Crystal & Symmetry & Case & Method & Remark & Result \\
\hline
two-layer VOBr$_{2}$ & - & - & ML-r2SCAN+rVV10 & this method failed a lab check & work of separation 0.235 J/m² \\
BeO$_{2}$H$_{2}$(011) [P2$_{1}$2$_{1}$2$_{1}$] grown on barium orthoplumbate (001) [I4/mmm] & - & - & ML-r2SCAN+rVV10 & this method failed a lab check & work of separation 0.93 J/m² \\
ZnGa2SnP4 & I-4 & - & ML-r²SCAN & - & electronic permittivity by r2SCAN 10.0 \\
YScAl2O6 & P1 & (001) surface, from the bulk band edges & ML-r²SCAN & - & ionization potential 6.41 eV \\
amorphous BaGe (atomic ratio Ba:Ge = 51:49) & - & - & ML-r2SCAN+rVV10 & a learned potential made the glass & Young's modulus 30.1 GPa \\
SrY2Sb2Te & Immm & - & ML-r²SCAN & - & shear modulus 33.0 GPa \\
tetragonal SnTc$_{2}$O$_{2}$(105) surface & I4/mmm, no. 139 & - & ML-r²SCAN & - & work function 4.47 eV \\
cubic In$_{3}$GaO$_{6}$ & Ia$\bar{3}$, no. 206 & As interstitial defect & an ML model of the study of a defect (r2SCAN, against HSE06's band edges) & further charges may be stable & defect's formation energy in mid-gap, under the growth that favours it 0.92 eV \\
junction between ZnS$_{0.125}$Se$_{0.375}$Te$_{0.5}$ and InAlAs (In fraction 0.75) on GaAs(001) & - & - & ML-HSE06 + spin-orbit coupling & this method failed a lab check & electron barrier from the first layer into the second -0.69 eV \\
junction between AlAsP (P fraction 0.125) and aluminum arsenide on InP(001) & - & - & ML-HSE06 + spin-orbit coupling & this method failed a lab check & hole barrier from the first layer into the second -0.02 eV \\
tetragonal NaTmO$_{2}$(100) surface & I4$_{1}$/amd, no. 141 & - & ML-r²SCAN & 4f levels left out & ionization potential 4.44 eV \\
TiCo2Pt & Fm-3m & - & ML-HSE06 & - & predicted band gap 0.00 eV \\
amorphous Al$_{25.6}$P$_{7.9}$Ca$_{4.1}$O$_{62.3}$ & - & - & ML-r2SCAN+rVV10 & a learned potential made the glass & Young's modulus 103 GPa \\
cubic TiTc$_{3}$(331) surface & Fm$\bar{3}$m, no. 225 & - & ML-RPBE & - & adsorption energy of O by RPBE -1.54 eV \\
BaMg2N2 & P-3m1 & - & ML-SCAN & - & formation energy -0.72 eV per atom \\
NaRhBi & I4/mmm & (103) surface & ML-r²SCAN & - & surface energy 0.53 J/m² \\